# Values estimated by a neural network (not first-principles results)

When RhFeSr3O6 in R-3c is calculated with ML-r2SCAN+U, the bulk modulus B0 is 129 GPa.
We ran an ML model of a dielectric-dependent hybrid + spin-orbit coupling on KNbO3/PbTiO3 grown on LaAl0.25Sc0.75O3(001) (remark: this method failed a lab check) and found that its CBO (PbTiO3 relative to KNbO3) is 0.45 eV.